Q: What does ML-HSE06 give for yttrium orthovanadate (No. 109)?
A: The electronic polarisability is 9.6 Å³ per formula unit.

Task: estimate the ML-r2SCAN and r2SCAN+rVV10 result for Li6SBr4 (P4/mnc).
Answer: electronic polarisability 22.3 Å³ per formula unit